These calculated values have been blurred a little, so none is exact

crystal, system, functional, remark, position of the +5/+3 level above the VBM [eV]
polar orthorhombic HfO2, N_O-Ti_Hf complex, approximate HSE06, the host may rearrange around N_O–Ti_Hf(+5), 1.15